Crystal  Symmetry  Functional  Remark  Highest zone-center phonon frequency [cm-1]
Bi4Sb2S9  #11  ML-r2SCAN+rVV10  without LO-TO splitting  333
V2Sc7Mg2N7O6  #160  ML-PBEsol+U  without LO-TO splitting  727
InTaThHf2O10  #1  ML-DFT-r2SCAN  without LO-TO splitting  807
Mn2Ge4SbS9  C2/c  ML-r2SCAN+rVV10  without LO-TO splitting  344
TaAgO3  #12  ML-DFT-r2SCAN  without LO-TO splitting  896
CuGaO2  R-3m  ML-r2SCAN+U  without LO-TO splitting  739
Tl4As2O7  #164  ML-DFT-r2SCAN  without LO-TO splitting  839
W4Cr2Sc3RbK2O24  #2  ML-DFT-r2SCAN  without LO-TO splitting  1036
LiH17C23N8  #122  ML-r2SCAN+rVV10  without LO-TO splitting  3337
Y9CoI9O9  Cmc21  ML-DFT-r2SCAN  without LO-TO splitting  572
OsCoTl3F10  #1  ML-r2SCAN+U  without LO-TO splitting  619
AgV18UO49  #5  ML-r2SCAN+U  without LO-TO splitting  1086
ordered MgZr0.5Ti0.5Ag2Se4  #2  ML-DFT-r2SCAN  without LO-TO splitting  277
CuMn(PO4)2  P321  ML-r2SCAN+U  without LO-TO splitting  1142
CaLa2GeO6  P21/c  ML-DFT-r2SCAN  without LO-TO splitting  662
Sr3Ti5Si3O19  I41/a  ML-r2SCANh  without LO-TO splitting  1034